Crystal  Space group  Case  Theory  Surface formation energy [J m-2]
(120)-oriented I4In2O surface  P-1, no. 2  -  ML-r2SCAN+rVV10  0.2
(100)-oriented H2TaY surface  Pnma, no. 62  -  ML-r2SCAN  1.6
(101)-oriented Pd7Ti surface  I4/mmm, no. 139  -  ML-r2SCAN  1.8
(03-1)-oriented Ta2W7 surface  P-1, no. 2  -  ML-r2SCAN  3.4
(113)-oriented Co4RuZr5 surface  P4/mmm, no. 123  -  ML-PBEsol  2.2
(0001)-oriented Hg6Ir10Rh2Ta39 surface  P-3m1, no. 164  -  ML-r2SCAN  1.6
(111)-oriented BrO9P3 surface  P41212, no. 92  -  ML-r2SCAN+rVV10  0.6
(100)-oriented BiC surface  P21, no. 4  -  ML-r2SCAN  0.1
Sr2LuOsO6  Fm-3m  (110) surface  ML-r2SCAN  1.5
(112)-oriented CaLa3Zn surface  I4mm, no. 107  -  ML-r2SCAN  0.7
(2-1-13)-oriented GaO6Pb2Ta surface  R3, no. 146  -  ML-r2SCAN  0.9
LaY2ZrTiSn3  Pc  (010) surface  ML-r2SCAN  1.2